Surrogate-model predictions

According to ML-predicted r2SCAN+rVV10, fluorite-type CeO2 (111) covered by Au (001) (remark: this method failed a lab check: a work of adhesion's change between two substrates) has a work of separation (WoS) of 0.82 J/m².
According to ML-predicted r2SCAN+rVV10, orthorhombic KNbO3 (100) grown on cubic LiCl (100) has a work of interfacial separation of 0.3 J/m².
At the ML-predicted r2SCAN+rVV10 level, fcc Au (111) grown on cubic Nb3Pt (100) shows a work of interfacial separation of 3.72 J/m².
According to ML-predicted r2SCAN+rVV10, rhombohedral BaSiF6 (10-10) grown on tetragonal K2PtCl4 (001) has a work of interfacial separation of 0.46 J/m².
According to ML-predicted r2SCAN+rVV10, cubic NdB6 (111) grown on hexagonal NbSe2 (0001) has a work of interfacial separation of 0.85 J/m².
According to ML-predicted r2SCAN+rVV10, Cmcm CsCuO(010) on P-3m1 Ho2O2Se(01-11) has a work of interfacial separation of 0.45 J/m².
At the ML-predicted r2SCAN+rVV10 level, tetragonal ZnSnAs2 (100) grown on rhombohedral LaCuO2 (01-12) shows a work of interfacial separation of 0.84 J/m².
According to ML-predicted r2SCAN+rVV10, P63/mcm Zr5Ge3(10-10) on Pn-3m Ag2O(110) (remark: this method failed a lab check: work of separation) has a work of interfacial separation of 5.91 J/m².
According to ML-predicted r2SCAN+rVV10, orthorhombic Cu3Sn (100) grown on tetragonal TaO2 (110) has a work of interfacial separation of 1.1 J/m².
According to ML-predicted r2SCAN+rVV10, tetragonal NbAs (001) grown on ferroelectric orthorhombic ZrO2 (110) (remark: this method failed a lab check: work of separation) has a work of interfacial separation of 2.19 J/m².
According to ML-predicted r2SCAN+rVV10, trigonal SiO2 (01-11) grown on half-Heusler LiZnN (110) has a work of interfacial separation of 1.43 J/m².
According to ML-predicted r2SCAN+rVV10, tetragonal TiAl (101) grown on tetragonal Zr9S2 (101) has a work of interfacial separation of 3.06 J/m².
At the ML-predicted r2SCAN+rVV10 level, cubic LaPd3 (110) grown on fcc Al (111) shows a work of interfacial separation of 3.39 J/m².
At the ML-predicted r2SCAN+rVV10 level, tetragonal Bi2O2Se (103) grown on rhombohedral CuRhO2 (01-12) shows a work of interfacial separation of 1.22 J/m².
According to ML-predicted r2SCAN+rVV10, P-43m Cu3VSe4(110) on Aem2 Bi2TeO5(100) has a work of interfacial separation of 0.51 J/m².
At the ML-predicted r2SCAN+rVV10 level, B-terminated aluminium diboride-type AlB2 (0001) covered by Ag (001) (remark: this method has passed no lab check, and failed one on pairs that react) shows a work of separation (WoS) of 2.05 J/m².
According to ML-predicted r2SCAN+rVV10, tetragonal BaWO4 (101) grown on c-BN (110) has a work of interfacial separation of 0.36 J/m².
At the ML-predicted r2SCAN+rVV10 level, α-Pt2Si (100) grown on TaN (11-20) (P-6m2) shows a work of interfacial separation of 3.18 J/m².
According to ML-predicted r2SCAN+rVV10, stannite Cu2CdGeTe4 (001) grown on anti-Ruddlesden-Popper Ca4P2O (001) has a work of interfacial separation of 0.88 J/m².
According to ML-predicted r2SCAN+rVV10, Pm-3m FeNi3(100) on Fm-3m YB12(100) has a work of interfacial separation of 4.92 J/m².
At the ML-predicted r2SCAN+rVV10 level, cubic YZn (110) grown on fcc Co (110) shows a work of interfacial separation of 3.66 J/m².
At the ML-predicted r2SCAN+rVV10 level, rhombohedral trifluoride-type AlF3 (10−10) covered by Hf (0001) (remark: this method failed a lab check: a work of adhesion's change between two substrates) shows a work of separation (WoS) of 1.71 J/m².
According to ML-predicted r2SCAN+rVV10, B27-TiB (001) grown on c-BN (110) (remark: this method failed a lab check: work of separation) has a work of interfacial separation of 2.09 J/m².
At the ML-predicted r2SCAN+rVV10 level, trigonal ZrSe2 (0001) grown on monoclinic Sc2Si2O7 (010) shows a work of interfacial separation of 0.41 J/m².
At the ML-predicted r2SCAN+rVV10 level, cubic PtAl (100) grown on fcc Ni (100) shows a work of interfacial separation of 3.93 J/m².
According to ML-predicted r2SCAN+rVV10, L12 NbRh3 (100) grown on orthorhombic HfSi (110) has a work of interfacial separation of 4.3 J/m².
According to ML-predicted r2SCAN+rVV10, fcc Al (111) grown on trigonal MgBe2N2 (0001) (remark: this method failed a lab check: work of separation) has a work of interfacial separation of 0.88 J/m².
At the ML-predicted r2SCAN+rVV10 level, valentinite-type Sb2O3 (100) covered by TiN (001) (remark: this method failed a lab check: a work of adhesion's change between two substrates) shows a work of separation (WoS) of 0.43 J/m².
According to ML-predicted r2SCAN+rVV10, tetragonal TiAl3 (001) grown on hexagonal Ta3AlC2 (0001) has a work of interfacial separation of 4.79 J/m².
At the ML-predicted r2SCAN+rVV10 level, C2/m Nb6C5(11-1) on P6/mmm HfB2(0001) shows a work of interfacial separation of 4.51 J/m².
According to ML-predicted r2SCAN+rVV10, CrB-type NiB (111) grown on orthorhombic MgSiN2 (100) (remark: this method failed a lab check: work of separation) has a work of interfacial separation of 2.42 J/m².
According to ML-predicted r2SCAN+rVV10, Im-3m K(110) on P21/c Sr2B2O5(001) (remark: this method failed a lab check: work of separation) has a work of interfacial separation of 0.33 J/m².